Task: estimate the ML-r2SCAN result for Pd and Ca on each other's sites in As2 Ca1 Pd2 Rh3 [No. 12] (charge: 0).
Answer: energy to exchange two nearby atoms 2.26 eV

Task: estimate the ML-r²SCAN+U result for Ca and Mn on each other's sites in CaMnO3 [Pnma] (charge: 0).
Answer: energy to exchange two nearby atoms 4.01 eV

Q: What does ML-r2SCAN give for Rh and Y on each other's sites in yttrium rhodium phosphide (Y4RhP) [No. 124] (charge: 0)?
A: The energy to exchange two nearby atoms is 3.32 eV.

Task: estimate the ML-r²SCAN+rVV10 result for Te and Sr on each other's sites in Sr2TeSe [P3m1] (charge: 0).
Answer: energy to exchange two nearby atoms 7.23 eV

Q: What does ML-r2SCAN give for Ba and Ca on each other's sites in ordered Ba0.2Ca0.8 [No. 71] (charge: 0)?
A: The energy to exchange two nearby atoms is -0.08 eV.

Q: What does ML-r²SCAN+rVV10 give for Pb and Zn on each other's sites in lead zinc selenide (PbZn3Se4) [No. 65] (charge: 0)?
A: The energy to exchange two nearby atoms is 0.53 eV.

Q: What does ML-r2SCAN give for Ir and Ge on each other's sites in magnesium iridium germanide (MgIr3Ge7) [No. 167] (charge: 0)?
A: The energy to exchange two nearby atoms is 2.14 eV.

Q: What does ML-r2SCAN give for Si and Cu on each other's sites in copper silicide (CuSi3) [No. 221] (charge: 0)?
A: The energy to exchange two nearby atoms is 0.77 eV.

Q: What does ML-r2SCAN give for Mg and Tl on each other's sites in Sr3Mg2Au3Tl intermetallic [No. 38] (charge: 0)?
A: The energy to exchange two nearby atoms is 0.20 eV.

Q: What does ML-r²SCAN+rVV10 give for Y and Rb on each other's sites in RbYSiS4 [Pnma] (charge: 0)?
A: The energy to exchange two nearby atoms is 3.32 eV.

Q: What does ML-r2SCAN give for Sn and V on each other's sites in Ti2VSn intermetallic [No. 225] (charge: 0)?
A: The energy to exchange two nearby atoms is 0.88 eV.

Task: estimate the ML-r2SCAN result for Al and V on each other's sites in vanadium aluminum antimonide (V6AlSb) [No. 38] (charge: 0).
Answer: energy to exchange two nearby atoms 0.13 eV

Task: estimate the ML-r2SCAN result for Bi and B on each other's sites in B1 Bi2 Ti4 [No. 87] (charge: 0).
Answer: energy to exchange two nearby atoms 4.20 eV

Task: estimate the ML-r2SCAN result for C and Ru on each other's sites in ruthenium carbide (Ru7C) [No. 187] (charge: 0).
Answer: energy to exchange two nearby atoms 5.52 eV

Q: What does ML-r2SCAN give for Ni and Nb on each other's sites in niobium nickel phosphide (Nb2NiP) [No. 11] (charge: 0)?
A: The energy to exchange two nearby atoms is 3.45 eV.

Task: estimate the ML-r2SCAN result for Ru and Zn on each other's sites in RuZn intermetallic [No. 221] (charge: 0).
Answer: energy to exchange two nearby atoms 0.33 eV